Surrogate-model predictions

surrogate HSE06 predicts that the interstitial Ge atom [+2] in AlN (wurtzite) has a rate-limiting migration barrier of 1.17 eV.
ML-estimated HSE06 predicts that I substituting S and migrating via a S vacancy carrying total charge +1 in zinc-blende ZnS has a migration barrier of 2.59 eV.
estimated r2SCAN predicts that vacancy-mediated selenium diffusion in InGaAs2 (P-4m2) (ordered zinc-blende, on As's site, paired with a vacancy of As, charge -2) has a rate-limiting migration barrier of 2.74 eV.
estimated HSE06 predicts that tantalum migration by the interstitial mechanism in TiO2 (I41/amd) (anatase, charge +5) has a long-range migration barrier of 2.4 eV.
ML-estimated r2SCAN gives Mn migration by the interstitial mechanism in GaN (P63mc) (wurtzite, charge +4) a rate-limiting migration barrier of 1.99 eV.
ML-estimated r2SCAN gives F interstitial in Rh (Fm-3m) (fcc) a rate-limiting migration barrier of 1.03 eV.
ML-predicted HSE06 predicts that Fe_int(+2) in HfO2 (polar orthorhombic) has a migration barrier of 2.83 eV.
ML-r2SCAN gives tellurium migration by the interstitial mechanism in Ga2O3 (C2/m) (β-phase, charge -2) a migration barrier of 0.99 eV.
ML-r2SCAN predicts that the +2 state of interstitial Ni in SiC (3C) has an activation energy for migration of 2.79 eV.
surrogate HSE06 gives diffusing Ag interstitials in charge state 0 in MgO (Fm-3m) (rock-salt) a migration enthalpy of 0.34 eV.
surrogate r2SCAN gives I_Co + V_Co complex in hcp Co an activation energy for migration of 1.03 eV.
estimated r2SCAN gives W interstitial with charge 0 in LiTaO3 (rhombohedral) an energy barrier for diffusion (excluding formation) of 1.53 eV.
ML-predicted HSE06 gives substitutional Ti on the Si sublattice diffusing with a Si vacancy in the 0 charge state in silicon a migration enthalpy of 1.87 eV.
estimated r2SCAN gives Br in interstitial configuration in charge state -1 in bulk 2H-WS2 an activation energy for migration of 1.07 eV.
surrogate HSE06 predicts that the +2 state of interstitial Ge atoms in zinc-blende BAs has a hopping barrier for long-range diffusion of 1.99 eV.
estimated r2SCAN gives S_i(0) in CdTe (F-43m) (zinc-blende) a migration barrier of 0.55 eV.
ML-r2SCAN gives Pt_i in charge state +4 in zircon, ZrSiO4 a kinetic barrier to long-range diffusion of 1.34 eV.
ML-estimated r2SCAN predicts that interstitial Ni atoms [+1] in Ge (diamond-cubic) has a long-range migration barrier of 0.1 eV.
surrogate HSE06 predicts that interstitially diffusing Ti carrying total charge +2 in C (diamond-cubic) has a migration energy of 1.87 eV.
ML-estimated HSE06 predicts that interstitially diffusing Na in charge state +1 in Y2O3 (Ia-3) (bixbyite) has a migration enthalpy of 1.4 eV.
surrogate r2SCAN predicts that Si on N moving with a neighbouring V_N in TaN (WC-type) has a migration enthalpy of 5.17 eV.
estimated r2SCAN gives the Cu_Al-V_Al pair in Al (fcc) an energy barrier for diffusion (excluding formation) of 0.76 eV.
ML-estimated r2SCAN predicts that He in interstitial configuration in TiC (Fm-3m) (rock-salt) has a migration enthalpy of 0.97 eV.
estimated r2SCAN gives Te on interstitial sites [+2] in YF3 (Pnma) (orthorhombic) a migration enthalpy of 1.29 eV.